All values below are estimates from a machine-learned model of what the named method would give, not calculations or measurements. Some random noise has been added.

The short answer is that the ML-estimated r2SCAN+rVV10 work of separation (relaxed, with the impurity staying on whichever surface gives the lower energy) for the Ru(0001)/spinel-type MgGa2O4(001) stack with C at a dose of 2.9e14 cm^-2 between the layers (remark: this method failed a lab check: a work of adhesion's change between two substrates) is 1.1 J/m².
The interstitial-to-cluster binding energy obtained with ML-estimated HSE06 for the defect in germanium made by adding an interstitial Cr atom to a cluster of three Al substituted next to a vacancy (remark: all defects neutral) is about 2.90 eV.
As for one Ga atom in place of a host Ge atom in the first coordination shell of Hf on a host lattice site in Ge, the pair dissociation energy (energy needed to split the neutral pair into isolated neutral defects) with ML-estimated HSE06 comes out at 0.24 eV.
The pair binding energy (energy of the isolated neutral defects minus that of the neutral pair) for an interstitial Au atom with an extra H atom between lattice sites as its nearest neighbour in germanium, according to ML-estimated HSE06, is about 1.5 eV.
ML-estimated r2SCAN predicts the segregation energy per atom (most stable interface position minus a position inside the semiconductor) for Al occupying one Si site located at the SiGe(001)/Mo (bcc) boundary (remark: an idealized interface) to be -1.5 eV.
As for the Ag interstitial at the junction of Ni3Si (Cu3Au type) and Ge(001) (remark: an idealized interface), the segregation energy (energy change on moving the dopant from inside the semiconductor to its most stable interface site) with ML-estimated r2SCAN comes out at -2.11 eV.
The ML-estimated HSE06 binding energy for substitutional S on the O site next to one Ti atom in an interstitial position in HfO2 (P21/c) (remark: all defects neutral) is about 0.9 eV.
